Output of a DFT surrogate for possibly hypothetical materials (not first-principles results)

Calculations on Mg vacancy hopping in MgSN2 [R-3m, no. 166] (ion charge: 2, path: the easiest) with ML-HSE06 on a learned potential's paths yield a migration barrier E_m of 1.41 eV.
With ML-r²SCAN on a learned potential's paths, we obtain for Ni migration by the vacancy mechanism in Li18La3GaNiTe6S10 [P-1] (charge: 2, path: the easiest) a migration barrier E_m of 1.17 eV.
Calculations on Al vacancy hopping in Sr3AlSb3 [Pnma, no. 62] (path: the easiest) with ML-HSE06 on a learned potential's paths yield a migration barrier E_m of 1.24 eV.
Calculations on Ag vacancy hopping in AgMg2InS4 [I-42m, no. 121] (ion charge: 1, path: the easiest) with ML-HSE06 on a learned potential's paths yield a migration barrier E_m of 1.41 eV.
With ML-r²SCAN on a learned potential's paths, we obtain for O migration by the vacancy mechanism in CaO [P63mc] (charge: -2, path: the easiest) a migration barrier E_m of 1.26 eV.
With ML-r²SCAN+U on a learned potential's paths, we obtain for Fe vacancy hopping in Fe2VO5 [C2/c, no. 15] (ion charge: 3, path: the easiest) a migration barrier E_m of 1.17 eV.
With ML-r²SCAN on a learned potential's paths, we obtain for F vacancy hopping in CsHgF3 [Pm-3m, no. 221] (ion charge: -1, path: the easiest) a migration barrier E_m of 0.25 eV.
With ML-r²SCAN on a learned potential's paths, we obtain for O vacancy hopping in ordered Ti0.125Hf0.875O2 [R-3, no. 148] (ion charge: -2, path: the easiest) a migration barrier E_m of 0.81 eV.
Calculations on Ca migration by the vacancy mechanism in CaMoO3 [C2/m] (charge: 2, path: the easiest) with ML-r²SCAN+U on a learned potential's paths yield a migration barrier E_m of 1.93 eV.
With ML-r²SCAN+rVV10 on a learned potential's paths, we obtain for Mg vacancy hopping in ordered Mg0.5Cd0.5Se [R3m, no. 160] (ion charge: 2, path: the easiest) a migration barrier E_m of 0.88 eV.
Calculations on Li vacancy hopping in BaLiBiS3 [Cmcm, no. 63] (ion charge: 1, path: the easiest) with ML-r²SCAN on a learned potential's paths yield a migration barrier E_m of 0.87 eV.
With ML-HSE06 on a learned potential's paths, we obtain for migration of the Ag interstitial in AgAlO2 [R-3m, no. 166] (ion charge: 1, path: the easiest) a migration barrier E_m of 0.16 eV.
Calculations on Cd vacancy hopping in SrCdO2 [Pnma, no. 62] (ion charge: 2, path: the easiest) with ML-r²SCAN on a learned potential's paths yield a migration barrier E_m of 1.26 eV.
Calculations on Sb vacancy hopping in Sc4Bi3Sb [Pm-3m, no. 221] (ion charge: -3, path: the easiest) with ML-r²SCAN+rVV10 on a learned potential's paths yield a migration barrier E_m of 2.90 eV.
Calculations on migration of the Ag interstitial in AgAl3As2Te2 [P-4m2, no. 115] (ion charge: 1, path: the easiest) with ML-HSE06 on a learned potential's paths yield a migration barrier E_m of 0.09 eV.
With ML-HSE06 on a learned potential's paths, we obtain for migration of the S interstitial in ordered CdTe0.25S0.75 [P-43m, no. 215] (path: the easiest) a migration barrier E_m of 0.59 eV.
Calculations on Zn migration by the interstitial mechanism in Mg4Zn5 [I4/mmm] (path: the easiest) with ML-r²SCAN on a learned potential's paths yield a migration barrier E_m of 0.11 eV.
Calculations on Na vacancy hopping in Na6VPO8 [P-43n, no. 218] (ion charge: 1, path: the easiest) with ML-r²SCAN on a learned potential's paths yield a migration barrier E_m of 0.44 eV.
Calculations on S vacancy hopping in AgHf4S8 [F-43m, no. 216] (path: the easiest) with ML-r²SCAN on a learned potential's paths yield a migration barrier E_m of 1.54 eV.
With ML-r²SCAN on a learned potential's paths, we obtain for Ba migration by the vacancy mechanism in Ba2Nb2O7 [Cmc21] (charge: 2, path: the easiest) a migration barrier E_m of 1.85 eV.
With ML-r²SCAN on a learned potential's paths, we obtain for Dy vacancy hopping in DyOs4Sb12 [Im-3, no. 204] (path: the easiest) a migration barrier E_m of 3.29 eV.
Calculations on migration of the Ba interstitial in Ba3Rh2O7 [I4/mmm, no. 139] (ion charge: 2, path: the easiest) with ML-r²SCAN+U on a learned potential's paths yield a migration barrier E_m of 1.27 eV.
Calculations on Si vacancy hopping in BaSi3 [P63/mmc, no. 194] (path: the easiest) with ML-r²SCAN on a learned potential's paths yield a migration barrier E_m of 0.59 eV.
With ML-r²SCAN+rVV10 on a learned potential's paths, we obtain for Cd migration by the interstitial mechanism in HgCd3Te4 [P-43m] (charge: 2, path: the easiest) a migration barrier E_m of 0.58 eV.
Calculations on migration of the N interstitial in Ac2Zr2N3 [C2/m, no. 12] (path: the easiest) with ML-r²SCAN on a learned potential's paths yield a migration barrier E_m of 1.00 eV.
Calculations on O vacancy hopping in C26H28O4 [P-1, no. 2] (ion charge: -2, path: the easiest) with ML-HSE06 on a learned potential's paths yield a migration barrier E_m of 1.17 eV.
With ML-r²SCAN on a learned potential's paths, we obtain for Mg migration by the vacancy mechanism in Mg2SnO4 [P4122] (charge: 2, path: the easiest) a migration barrier E_m of 0.80 eV.
Calculations on Cu vacancy hopping in La3CuGeSe7 [P63, no. 173] (ion charge: 1, path: the easiest) with ML-HSE06 on a learned potential's paths yield a migration barrier E_m of 0.60 eV.
With ML-r²SCAN on a learned potential's paths, we obtain for O vacancy hopping in PrScO3 [Ibca, no. 73] (ion charge: -2, path: the easiest) a migration barrier E_m of 0.64 eV.
Calculations on Mg migration by the vacancy mechanism in CdMg4Se5 [R3m] (charge: 2, path: the easiest) with ML-r²SCAN on a learned potential's paths yield a migration barrier E_m of 0.89 eV.
Calculations on Te vacancy hopping in Sb2Se2Te [R-3m, no. 166] (ion charge: -2, path: the easiest) with ML-r²SCAN+rVV10 on a learned potential's paths yield a migration barrier E_m of 1.06 eV.
With ML-r²SCAN on a learned potential's paths, we obtain for Mn vacancy hopping in Hf2Mn2Rh [I4/mmm, no. 139] (path: the easiest) a migration barrier E_m of 1.04 eV.